| Formula | Theory | Remark | Static dielectric constant |
|---|---|---|---|
| amorphous Bi56H15N29 (2.864 g/cc) | ML-DFT-r2SCAN | a learned potential made the glass | 23.4 |
| amorphous Ge63Li30Si7 oxide | ML-DFT-r2SCAN | a learned potential made the glass | 7.7 |
| amorphous Sn52Ti30Cu18 oxide | ML-DFT-r2SCAN | a learned potential made the glass | 17.7 |
| amorphous Ge28Sb4Se68 | ML-DFT-r2SCAN | a learned potential made the glass | 8.9 |
| amorphous Si75N25 oxide | ML-DFT-r2SCAN | a learned potential made the glass | 4.41 |
| amorphous Ti0.66Nb0.28Sr0.06O2.08 | ML-DFT-r2SCAN | a learned potential made the glass | 28.5 |
| amorphous Ge14O21Sb5Se60 | ML-DFT-r2SCAN | a learned potential made the glass | 9.3 |
| amorphous Si0.75Y0.16P0.09O1.965 | ML-DFT-r2SCAN | a learned potential made the glass | 5.44 |
| amorphous Si0.69Y0.21B0.1OxNy (N/(N+O) = 0.2) | ML-DFT-r2SCAN | a learned potential made the glass | 7.5 |
| amorphous Si–B–N–H (27 at.% Si, 15 at.% B, 47 at.% N and 11 at.% H, 1.951 g/cc) | ML-DFT-r2SCAN | a learned potential made the glass | 5.46 |
| amorphous Hf0.8Si0.11Ti0.07Ta0.02O2.01 | ML-DFT-r2SCAN | a learned potential made the glass | 17.3 |
| amorphous Si12In17Te71 | ML-DFT-r2SCAN | a learned potential made the glass | 20.1 |
| amorphous Sn40Zn34Ga16Hf10 oxide | ML-DFT-r2SCAN | a learned potential made the glass | 14.7 |
| amorphous Al63Mo22B15 oxide | ML-DFT-r2SCAN | a learned potential made the glass | 9.0 |
| amorphous Sb95H5 at 2.188 g/cm³ | ML-DFT-r2SCAN | a learned potential made the glass | 27.6 |
| amorphous Ta68La32 oxynitride with 13% N | ML-DFT-r2SCAN | a learned potential made the glass | 21.8 |